Estimated by a model fitted to DFT

* ScN(100) [Fm-3m]/RbAu(110) [Pm-3m]: ML-estimated r2SCAN+rVV10 work of separation 0.57 J/m^2